| Formula | Space group | Functional | Result |
|---|---|---|---|
| Ag$_{2}$AlGeS$_{4}$ | I$\bar{4}$ | ML-r²SCAN | estimated energy gap 0.00 eV |
| gallium aluminum titanium oxide (GaAlTiO$_{5}$) | Pnma | ML-r²SCAN | hole mass 2.72 m_0 |